Learned estimates of DFT results for known or invented materials (not calculations):

Calculations on amorphous Sn17Se83 with ML-r²SCAN+rVV10 (remark: a learned potential made the glass) yield an energy of formation ΔEf of -0.09 eV/atom.
Calculations on GaCuPd2 (I4/mmm) with ML-r2SCAN yield an estimated E_gap of 0.00 eV.
Calculations on the WYO4 (010) surface (Cmmm) with ML-r²SCAN+U yield a VBM depth below vacuum of 4.94 eV.
With ML-r²SCAN+rVV10 with HSE06 band edges, we obtain for Mg on Si's site in SiS2 (I-43m) (remark: further charges may be stable) an ε(+1/0) − Ev of 0.77 eV.
Calculations on ScSb(100) [Fm-3m] on a SiO2(001) [P41212] substrate with ML-r²SCAN+rVV10 (remark: this method failed a lab check) yield a separation work of 1.52 J/m^2.
With ML-r²SCAN+rVV10, we obtain for amorphous (HfO2)0.5(MgO)0.47(TiO2)0.03 (remark: a learned potential made the glass) an energy of formation ΔEf of -3.42 eV/atom.
Calculations on Cu(111) on a β-YF3-structured YF3(001) substrate with ML-r²SCAN+rVV10 with HSE06 band edges yield an electron Schottky barrier of 4.50 eV.
Calculations on ZnGeAsP (Cc) with ML-G0W0 with spin-orbit coupling yield an estimated E_gap of 1.62 eV.
With ML-r2SCAN, we obtain for C49-TiSi2 on β-Ga2O3(100) an interfacial energy γ of -1.55 J/m^2.
Calculations on URbO3F (P21/m) with ML-r2SCAN (remark: without LO-TO splitting) yield an ω_max(Γ) of 847 cm-1.
With ML-r2SCAN, we obtain for the AlAgSc (10-10) surface (P63/mmc) a specific surface energy of 1.61 J/m^2.
With ML-r²SCAN+rVV10, we obtain for HgCdTe2(001) [P-4m2] [zincblende (100)] on an Os(10-10) [P63/mmc] substrate (remark: this method failed a lab check) a separation work of 2.13 J/m^2.